Rough figures, taken from calculations and perturbed at random.

Approximate r2SCAN with HSE06 band edges | Fe3Ga on β-Ga2O3(100) (remark: this method failed its lab check) | electron Schottky barrier | 0.0 eV
For reference, the approximate r2SCAN+rVV10 with HSE06 band edges electron Schottky barrier for YVO4(100) [I41/amd] with a Pd2Si(10-10) [P-62m] overlayer (remark: this method failed a lab check: a barrier's change between two metals on one substrate) is about 0.0 eV.
Q: What is the approximate r2SCAN+rVV10 with HSE06 band edges electron Schottky barrier for HfO2(111) [Fm-3m] with a Nb6C5(11-1) [C2/m] overlayer (remark: this method failed a lab check: a barrier's change between two metals on one substrate)? A: about 1.14 eV.
Approximate r2SCAN with HSE06 band edges predicts the electron Schottky barrier for Pd on BeTe(001) (remark: this method failed a lab check: a barrier's change between two contacts on one III–V crystal; this method failed a lab check: a barrier's change between two nitrides or other such compounds on Si or Ge) to be 1.9 eV.
Estimated electron Schottky barrier for TiSi2 on AlN(0001) (remark: this method failed its lab check) (approximate r2SCAN with HSE06 band edges): about 2.47 eV.
For the Sr(001)/ZrO2(001) (baddeleyite type) interface, approximate r2SCAN+rVV10 with HSE06 band edges gives the electron Schottky barrier as about 0.75 eV.
Using approximate r2SCAN with HSE06 band edges, we find that the electron Schottky barrier for Mo2S3 on 3C-SiC(110) (remark: this method failed its lab check) is -0.1 eV.
The entry for GaP(110) [F-43m] with a NbIr(100) [P4/mmm] overlayer (remark: this method failed a lab check: a barrier's change between two metals on one substrate) records the approximate r2SCAN+rVV10 with HSE06 band edges electron Schottky barrier as 1.3 eV.
